Learned estimates of DFT results (not calculations).

| Crystal | Symmetry | Case | Functional | Remark | Result |
|---|---|---|---|---|---|
| Al8C3NO3 | R-3m, #166 | - | ML-r2SCAN | - | interband ε2 (2 eV) 0.70 |
| Al5CaP3 | Cmcm, #63 | - | ML-r2SCAN | - | resistivity times mean free path 37.9 ×10⁻¹⁶ Ω m² |
| Mg3In2S6 | P3m1 | - | ML-r2SCAN+rVV10 and r2SCAN | - | largest longitudinal g 145 mV m/N |
| LaPt3Sn2 | P-62m, #189 | - | ML-r2SCAN | - | absorption of a small sphere in water (400 to 700 nm) 17.6 μm²/μm³ |
| CCrSr | P4/nmm, #129 | - | ML-r2SCAN+rVV10 | - | states at Fermi level 0.419 per eV per atom |
| Cu0.54Ta0.41P0.05 glass | - | - | ML-r2SCAN | a learned potential made the glass | mean coordination 12.2 |
| Ca3N4W | Pnma, #62 | - | ML-r2SCAN + spin-orbit coupling | - | conduction spin splitting coefficient α 0.0000 eV Å |
| Cs2MgSiTe4 | P2/c, #13 | - | ML-r2SCAN+rVV10 | - | universal anisotropy index 1.94 |
| amorphous Si52B48 oxynitride with 11% N | - | - | ML-r2SCAN+rVV10 | a learned potential made the glass | mean bond length 1.529 Å |
| Rb3SrBa2Cl9 | P-3m1 | - | ML-r2SCAN+rVV10 shifted to the HSE06 gap | - | refractive index at 589 nm (across c) 1.59 |
| Rh3VCo8 | R3m | - | ML-r2SCAN | - | resistivity times mean free path along worst axis 14.6 ×10⁻¹⁶ Ω m² |
| Sc16Ag7Pd16Au | P31m | - | ML-r2SCAN | - | resistivity times mean free path along best axis 16.1 ×10⁻¹⁶ Ω m² |
| As4CoFe | P2/m, #10 | - | ML-r2SCAN | - | resistivity times mean free path along worst axis 183 ×10⁻¹⁶ Ω m² |
| Hf0.48Te0.27Al0.16Zr0.09O1.92 glass | - | - | ML-r2SCAN with HSE06's shift | a learned potential made the glass; this method failed a lab check | refractive index at 633 nm 2.051 |
| ZnGa4N5 | I-4 | - | ML-r2SCAN | - | density 6.03 g/cm³ |
| Ag2Al2TeS3 | P1 | - | ML-r2SCAN | - | elastic constant (C33) 82 GPa |
| Be3Hg4 | I-43d, #220 | - | ML-r2SCAN | - | cohesive energy 1.71 eV/atom |
| Hg2O4V | P21/c, #14 | T/K = 300 | ML-r2SCAN+U | - | lattice thermal conductivity (c) 1.27 W/(m K) |
| CoFe2In | Fm-3m, #225 | - | ML-r2SCAN | - | sunlight absorbed by an opaque piece 37.1 % |
| O16OsSn11Sr4 | P1, #1 | - | ML-r2SCAN | - | magnetisation 0.009 T |
| La2YMgAl3Cu | F-43m | - | ML-r2SCAN | - | elastic constant (C11) 94 GPa |
| Sc3NbO8 | Cmc21 | - | ML-r2SCAN+U shifted to the HSE06 gap | - | refractive index at 589 nm (along c) 2.16 |
| C4H7Al3FN2O12P3 | P-1, #2 | - | ML-r2SCAN+rVV10 | - | hydrostatic bulk modulus 36 GPa |
| InSbS4 | I-4 | S vacancy | ML-r2SCAN+rVV10 with HSE06 band edges | further charges may be stable | transition level below conduction band (0/-1) 0.53 eV |